| compound | space group | case | functional | RPBE adsorption energy of H [eV] |
|---|---|---|---|---|
| IrLa3Ni | C2/m | (100) facet | ML-RPBE | -0.65 |